Estimates, from a fitted model

For each compound: ML-estimated volume per atom [Å³ per atom]; ML-estimated Debye temperature [K]; ML-estimated formation energy [eV/atom]
Ba$_{3}$Cl$_{2}$H$_{10}$N$_{2}$Pt: 15.04 230 -0.96
K$_{2}$PH$_{5}$O$_{6}$: 11.52 346 -1.73
KCu$_{3}$Se$_{2}$BrO$_{9}$: 14.79 279 -0.99
CeP$_{2}$Rh$_{2}$: 16.30 356 -1.17
SmAgP4O12: 13.30 397 -2.54
monoclinic YCrGe$_{2}$O$_{7}$ (P2$_{1}$/m): 12.12 514 -2.53
CsAs(HPO3)2: 15.43 231 -1.83
KSn$_{2}$Cl$_{5}$: 28.4 174 -1.40
Ca$_{3}$H$_{8}$: 10.99 583 -0.51
KSnAg$_{2}$O$_{4}$B: 16.14 227 -1.48
Rb$_{2}$ZrBr$_{6}$: 34.1 136 -1.91
Mg0.96Cu0.04O: 9.31 882 -3.01
Ga$_{2}$GeCl$_{2}$O$_{4}$: 17.56 310 -1.94
VPtSb: 18.98 241 -0.45
LiCu2Sb2: 19.51 241 -0.21
Zn$_{8}$Fe$_{3}$N$_{8}$: 11.54 430 -0.23
BaWON2: 15.60 298 -1.49
HoTi6S8: 17.12 436 -1.64
Mg$_{4}$NaNb$_{3}$O$_{12}$: 11.08 588 -2.96
TlFeF$_{4}$: 15.73 244 -2.34
Dy$_{2}$Ni$_{21}$B$_{6}$: 10.57 429 -0.34
monoclinic Tl$_{2}$Zn$_{3}$Se$_{4}$ (C2/c): 24.9 174 -0.64
Y$_{2}$Fe$_{2}$S$_{5}$: 19.90 302 -1.52
Hg$_{0.8}$Be$_{0.2}$S: 22.3 193 -0.40